Estimates, from a fitted model

Columns: ML-estimated Vickers hardness [GPa]; ML-estimated atomic volume [Å³]
Co2W: 11.2, 12.14
HgIr: 1.91, 16.58
Ta2Fe2C3: 15.3, 10.35
tellurium dichloride: 0.91, 29.7
Cu10Hg2P4Se13: 2.41, 21.1
Al1.738Ga0.2Ge0.009V1.053: 5.4, 14.70
Na9SbTe6: 0.87, 31.0
Te0.9Se0.1: 0.83, 32.7
Na0.62K0.38Ag2PSe4: 1.38, 24.9
ErFeNiSi2 (I4/mmm, No. 139): 7.2, 14.80
Fe0.9S0.1: 5.5, 12.16
Mo5I3: 2.65, 22.9
InRh2BPd: 5.3, 13.76
AlRh3B0.83C0.17: 7.9, 12.39
Ce3MnAl24Zn8 (Pm-3m, No. 221): 5.2, 17.41
Ca1.6MnGa1.4: 3.03, 23.1
AgSn: 1.10, 22.2
Sn0.835Si0.1474Te: 0.81, 31.3
ErFeO4: 9.1, 11.29
Ca3Sn8P14: 3.87, 22.8
Sb12La (R-3m, No. 166): 1.41, 30.6
AlFe7: 4.10, 12.08
Mn7Co6 (R-3m, No. 166): 4.50, 11.92
Fe0.65Ho2.35NbO7: 8.3, 12.06
SmMn1.95Fe0.05Si2 (I4/mmm, No. 139): 6.3, 16.67
ScAl4CoCuNi: 7.1, 14.39
MgNbFeMoRh: 7.0, 15.26
Zn8Co5: 4.37, 12.95
Mn2.66B1.7Rh5C0.3: 6.4, 12.16
BrF4ClO4: 1.00, 14.81
Al1.9Bi0.1Ni: 9.9, 14.84
LiIn4Ru2H13: 2.36, 10.26